Estimated by a model fitted to DFT

{"compound": "LaCuOSe(100) deposited on BaTe3(101)", "method": "estimated r²SCAN+rVV10", "W_sep [J/m2]": 0.85}